Estimates from a network trained on simulations (not simulated directly):

Al3CoTa3Ge2 in P-62m, hexagonal
functional: ML-r2SCAN
unscreened plasma frequency: 2.78 eV

O-terminated diamond(111)–ScAg4 interface
functional: ML-r2SCAN with HSE06 band edges
remark: this method failed a lab check
φBn: 4.07 eV

Zr2Ir3Pt3 in P63/mmc
functional: ML-r2SCAN
estimated Eg: 0.00 eV

Au4YK in P6/mmm, hexagonal
functional: ML-r2SCAN
bulk modulus K: 47.8 GPa

Zn(0001)/Sc4Te3(010) (Pnnm) contact
functional: ML-r2SCAN+rVV10 with HSE06 band edges
remark: this method failed a lab check
φBn: 0.59 eV

Pd4AgSb in C2/m, (001) surface
functional: ML-r2SCAN
WF: 4.57 eV

HgTiSiTe in R3, rhombohedral
functional: ML-r2SCAN+rVV10
shear modulus of elasticity: 19.9 GPa

MnBa3In in Cmcm
functional: ML-r2SCAN+rVV10
estimated Eg: 0.00 eV

LaCu2Si2 in I4/mmm, neutral Cu vacancy, Cu-rich
functional: ML-r2SCAN
defect formation energy: 1.27 eV

KTl(SO4)2 in P21/c, (010) surface
functional: ML-r2SCAN
E_surf: 0.29 J m⁻²

Ba3Te2O9 in P6_3/mmc, hexagonal, substitutional As on the Te site (AsTe), in the growth that favours it most
functional: ML-r2SCAN with HSE06 band edges
remark: further charges may be stable
formation energy ΔEf with the Fermi level at the center of the bandgap: 1.74 eV

CdMgSi2P4 in I-4, tetragonal
functional: ML-r2SCAN
lattice contribution to the thermal conductivity at 300 K (directional average, single isotope per element, r2SCAN + BTE): 14.1 W/mK